Surrogate-model predictions

Formula; Symmetry; Case; Functional; Remark; Result
GaN; -; Re-Cu pair (Re_Ga–Cu_Ga); ML-estimated HSE06 hybrid DFT; -; binding energy of the complex ((Cu_Ga–Re_Ga)²⁺ from Cu_Ga⁻ + Re_Ga³⁺, positive means attraction) 1.6 eV
sapphire (Al2O3); -; Sn-C pair (Sn_Al–C_O); surrogate HSE06 hybrid DFT; shallow levels aren't counted; (4+/3+) charge transition level above the VBM 1.33 eV
anatase (TiO2); -; H-S pair (H_i–S_O); ML-predicted HSE06 hybrid DFT; -; binding energy of the complex (neutral defects, positive means attraction) 0.14 eV
baddeleyite-type HfO2; -; Cu-Cr pair (Cu_i–Cr_i); ML-HSE06 hybrid DFT; -; binding energy of the complex ((Cr_i–Cu_i)⁶⁺ from Cr_i⁴⁺ + Cu_i²⁺, positive means attraction) -1.33 eV
ZnGaInO4; P2/m; Nb-Hf pair (Nb_Ga–Hf_Zn), an ordered alloy; estimated HSE06 hybrid DFT; shallow levels aren't counted; (4+/2+) charge transition level above the VBM 2.84 eV
zinc-blende ZnSe; -; defect pair of the Na interstitial and K at the Zn position; ML-estimated HSE06 hybrid DFT; -; binding energy of the complex (Fermi level in the middle of the gap, positive means attraction) 0.59 eV
α-quartz GeO2; -; Y-In pair (Y_Ge–In_Ge); ML-HSE06 hybrid DFT; shallow levels aren't counted; (+/0) charge transition level above the VBM 1.31 eV
alpha-quartz SiO2; -; K-vacancy pair (K_i–v_Si); ML-HSE06 hybrid DFT; -; binding energy of the complex (Fermi level in the middle of the gap, positive means attraction) 3.82 eV
β-Si3N4; -; Lu-Br pair (Lu_Si–Br_N); estimated HSE06 hybrid DFT; -; binding energy of the complex ((Br_N–Lu_Si)⁺ from Br_N²⁺ + Lu_Si⁻, positive means attraction) 1.79 eV
2H-WSe2; P63/mmc; Sn on W's site next to Ti on W's site; ML-estimated HSE06 hybrid DFT; shallow levels aren't counted; (2−/3−) charge transition level above the VBM 1.25 eV
AlN; -; vacancy-Fe pair (v_Al–Fe_Al); ML-predicted HSE06 hybrid DFT; shallow levels aren't counted; (3−/4−) charge transition level above the VBM 5.04 eV
cubic diamond (C); -; Sn-Si pair (Sn_C–Si_C); surrogate HSE06 hybrid DFT; -; binding energy of the complex (neutral defects, positive means attraction) -3.18 eV
MgO; Fm-3m; Nb migration by the interstitial mechanism, rock-salt, charge +1; surrogate r2SCAN meta-GGA; -; migration barrier 1.14 eV
ZnO; -; Zn-In pair (Zn_i–In_Zn); ML-predicted HSE06 hybrid DFT; shallow levels aren't counted; (3+/+) charge transition level above the VBM 2.22 eV
zinc-blende GaSb; F-43m; S on Sb's site next to a vacancy of Ga; ML-estimated HSE06 hybrid DFT; shallow levels aren't counted; (−/2−) charge transition level below the CBM 0.55 eV
zincblende Si0.5Ge0.5; -; O-Br pair (O_i–Br_Ge), an ordered alloy; estimated HSE06 hybrid DFT; -; binding energy of the complex ((Br_Ge–O_i)⁰ from Br_Ge⁰ + O_i⁰, positive means attraction) 0.53 eV
Ge; -; Bi-Be pair (Bi_Ge–Be_Ge); estimated HSE06 hybrid DFT; -; binding energy of the complex ((Be_Ge–Bi_Ge)⁻ from Be_Ge²⁻ + Bi_Ge⁺, positive means attraction) 0.83 eV
In2O3; Ia-3; migration of the C interstitial, bixbyite, q = +4; ML-r2SCAN meta-GGA; -; migration barrier 1.74 eV
La2O3; P-3m1; migration of the Ag interstitial, hexagonal, q = 0; surrogate r2SCAN meta-GGA; -; migration barrier 0.77 eV
GaAs; -; Ta-Sb pair (Ta_Ga–Sb_Ga); estimated HSE06 hybrid DFT; -; binding energy of the complex ((Sb_Ga–Ta_Ga)⁺ from Sb_Ga²⁺ + Ta_Ga⁰ + e⁻, positive means attraction) 0.22 eV
monoclinic ZrO2; P21/c; Be on Zr's site next to P on O's site; ML-predicted HSE06 hybrid DFT; shallow levels aren't counted; (3+/+) charge transition level above the VBM 2.83 eV
ordered Hf0.5Zr0.5O2; Pc; Te-Si pair (Te_O–Si_Hf), an ordered alloy; estimated HSE06 hybrid DFT; shallow levels aren't counted; (4+/2+) charge transition level above the VBM 1.59 eV
zinc-blende AlAs; F-43m; Ga on Al's site next to a vacancy of Al; ML-predicted HSE06 hybrid DFT; shallow levels aren't counted; (+/0) charge transition level above the VBM 0.04 eV
BeO; P63mc; migration of the S interstitial, wurtzite, q = -2; ML-predicted r2SCAN meta-GGA; -; migration barrier 2.28 eV